ML estimates for known or invented materials (not first-principles results)

ML-r2SCAN+SOC gives BaCa7Bi4Sb4O32 (Ibam) a spin splitting of the conduction band of 0.0 meV.
ML-r2SCAN+SOC predicts that C15H13FS2O3 (P-1, triclinic) has a spin splitting of the conduction band of 0.0 meV.
ML-r2SCAN+SOC gives PaInO4 (I41/amd, tetragonal) a spin splitting of the conduction band of 0.0 meV.
ML-r2SCAN+SOC predicts that C28H24N6RhO4Mo4 (P-1) has a spin splitting of the conduction band of 0.0 meV.
ML-r2SCAN+SOC predicts that Mg2CdCl6 (P-31m) has a spin splitting of the conduction band of 0.0 meV.
ML-r2SCAN+SOC gives SnGa4S7 (Pmn21, orthorhombic) a spin splitting of the conduction band of 5.4 meV.
ML-r2SCAN+SOC predicts that NaRa2AmO6 (I-4c2) has a spin splitting of the conduction band of 4.0 meV.
ML-r2SCAN+SOC predicts that C14H10N2NiO4Se4 (P-1, triclinic) has a spin splitting of the conduction band of 0.0 meV.
ML-r2SCAN+SOC predicts that Zr5TiGePb3O20 (P21/c) has a spin splitting of the conduction band of 0.0 meV.
ML-r2SCAN+SOC gives PaAgK2Br8 (P1, triclinic) a spin splitting of the conduction band of 5.1 meV.
ML-r2SCAN+SOC predicts that CeCN2F (Cmcm, orthorhombic) has a spin splitting of the conduction band of 0.0 meV.
ML-r2SCAN+SOC gives SrTlAsO4 (Pnma, orthorhombic) a spin splitting of the conduction band of 0.0 meV.